# A fitted model's guesses

1. barium telluride (100) [Fm-3m] contacted by niobium nitride (100) [Fm-3m]: ML-r2SCAN+rVV10 with HSE06 band edges (remark: this method failed a lab check) Schottky barrier height for electrons 0.24 eV
2. ordered HgTe0.25S0.75 in Pmn2_1, neutral point defect V_Hg, Hg-rich: ML-DFT (r2SCAN) formation enthalpy 1.47 eV